# A fitted model's guesses for materials that may not exist (not calculations)

Calculations on Li on the Ca site (LiCa) in CaIn2S4 (No. 70) with ML-r2SCAN+rVV10 with HSE06 band edges (remark: further charges may be stable) yield an acceptor ionization energy (0/−) of 0.54 eV.
With ML-HSE06, we obtain for P on the Si site (PSi) in Sc2Se7Si2 (No. 12) (remark: further charges may be stable) an acceptor ionization energy (0/−) of 1.58 eV.